At the ML-HSE06+SOC level, In0.125Al0.875As0.75P0.25/GaAs1−xSbx (x = 0.0625) (substrate: GaAs(001)) (remark: this method failed a lab check) shows an electron barrier from the first layer into the second of -0.12 eV. According to ML-HSE06+SOC, Al0.5Ga0.5As/Al0.125Ga0.875P on GaP(001) (remark: this method failed a lab check) has an electron barrier from the first layer into the second of 0.17 eV. According to ML-HSE06+SOC, GaAs1−xSbx (x = 0.5)/AlSb (substrate: InAs(001)) (remark: this method failed a lab check) has an electron barrier from the first layer into the second of 0.84 eV. At the ML-HSE06+SOC level, Al0.875Ga0.125As0.0625Sb0.9375/AlAs0.25Sb0.75 on CdS0.625Te0.375(110) (remark: this method failed a lab check) shows an electron barrier from the first layer into the second of -0.07 eV. According to ML-HSE06+SOC, In0.75Al0.1875Ga0.0625As/In0.4375Al0.5625P0.4375Sb0.5625 (substrate: InP(001)) (remark: this method failed a lab check) has an electron barrier from the first layer into the second of 0.84 eV. At the ML-HSE06+SOC level, GaAs1−xPx (x = 0.3125)/InxAl1−xP (x = 0.25) (substrate: Si0.0625Ge0.9375(110)) (remark: this method failed a lab check) shows an electron barrier from the first layer into the second of -0.12 eV. According to ML-HSE06+SOC, CdTe/Zn0.3125Cd0.6875Se0.125Te0.875 (substrate: CdTe(110)) (remark: this method failed a lab check) has an electron barrier from the first layer into the second of -0.19 eV. At the ML-HSE06+SOC level, In0.5625Ga0.4375As0.3125P0.6875/In0.25Ga0.75As0.4375P0.5625 (substrate: GaAs(001)) (remark: this method failed a lab check) shows an electron barrier from the first layer into the second of 0.14 eV. According to ML-HSE06+SOC, ZnSe1−xTex (x = 0.3125)/Cd0.3125Zn0.6875S0.5Se0.5 (substrate: GaAs(001)) (remark: this method failed a lab check) has an electron barrier from the first layer into the second of -0.38 eV. According to ML-HSE06+SOC, Ge1−xSnx (x = 0.0625)/Al0.3125Ga0.6875As0.5625Sb0.4375 (substrate: In0.81Al0.19As(001)) (remark: this method failed a lab check) has an electron barrier from the first layer into the second of 0.61 eV. According to ML-HSE06+SOC, In0.1875Al0.0625Ga0.75As/Si1−xGex (x = 0.25) (substrate: GaAs(001)) (remark: this method failed a lab check) has an electron barrier from the first layer into the second of -0.31 eV. At the ML-HSE06+SOC level, MgSe/In0.25Al0.4375Ga0.3125Sb on GaSb(001) (remark: this method failed a lab check) shows an electron barrier from the first layer into the second of 0.07 eV. According to ML-HSE06+SOC, MgS/In0.4375Ga0.5625As0.875P0.125 (substrate: GaAs(001)) (remark: this method failed a lab check) has an electron barrier from the first layer into the second of -0.85 eV. At the ML-HSE06+SOC level, In0.0625Ga0.9375As0.125P0.875/In0.375Ga0.625As on In0.0625Ga0.9375P(001) (remark: this method failed a lab check) shows an electron barrier from the first layer into the second of -0.50 eV. At the ML-HSE06+SOC level, AlxGa1−xAs (x = 0.875)/In0.125Al0.875As0.375P0.625 (substrate: GaAs(001)) (remark: this method failed a lab check) shows an electron barrier from the first layer into the second of -0.24 eV. At the ML-HSE06+SOC level, AlxGa1−xAs (x = 0.6875)/Al0.375Ga0.625As0.1875P0.8125 (substrate: GaAs(001)) (remark: this method failed a lab check) shows an electron barrier from the first layer into the second of -0.25 eV. According to ML-HSE06+SOC, Si1−xGex (x = 0.6875)/ZnxMg1−xS (x = 0.3125) (substrate: Si0.96875Sn0.03125(110)) (remark: this method failed a lab check) has an electron barrier from the first layer into the second of 0.30 eV. At the ML-HSE06+SOC level, InAs0.625P0.1875Sb0.1875/InAs (substrate: InP(001)) (remark: this method failed a lab check) shows an electron barrier from the first layer into the second of -0.13 eV. According to ML-HSE06+SOC, InxGa1−xSb (x = 0.0625)/Al0.6875Ga0.3125As0.625Sb0.375 (substrate: In0.0625Ga0.9375Sb(001)) (remark: this method failed a lab check) has an electron barrier from the first layer into the second of 0.15 eV. According to ML-HSE06+SOC, InxGa1−xN (x = 0.0625)/AlxGa1−xSb (x = 0.9375) (substrate: GaN(10−10)) (remark: this method failed a lab check) has an electron barrier from the first layer into the second of -0.04 eV. At the ML-HSE06+SOC level, InxAl1−xN (x = 0.3125)/AlxGa1−xN (x = 0.75) (substrate: GaN(0001)) (remark: this method failed a lab check) shows an electron barrier from the first layer into the second of 1.16 eV. According to ML-HSE06+SOC, AlAs/Ge1−xSnx (x = 0.09375) (substrate: Ge(110)) (remark: this method failed a lab check) has an electron barrier from the first layer into the second of -0.12 eV. At the ML-HSE06+SOC level, GaAs1−xSbx (x = 0.5625)/In0.4375Al0.5625As0.75P0.25 (substrate: InP(001)) (remark: this method failed a lab check) shows an electron barrier from the first layer into the second of 0.19 eV. At the ML-HSE06+SOC level, ZnxCd1−xSe (x = 0.375)/In0.6875Al0.3125As0.4375P0.5625 (substrate: InAs(001)) (remark: this method failed a lab check) shows an electron barrier from the first layer into the second of 0.23 eV.